Surrogate-model predictions

With ML-estimated HSE06, we obtain for the In_Hf-Y_Hf complex in monoclinic HfO2 a defect-pair binding energy for In_Hf(-1) + Y_Hf(-1) → In_Hf–Y_Hf(-2) of -0.15 eV.